rhombohedral W$_{6}$ThSe$_{6}$S$_{2}$ (#148), niobium-on-thorium substitution, Δμ at the growth limit of lowest defect ΔH$_{f}$
functional: ML-r²SCAN+rVV10 with HSE06 band edges
remark: further charges may be stable
formation energy in the -1 charge state with the Fermi level at the valence band maximum: 2.9 eV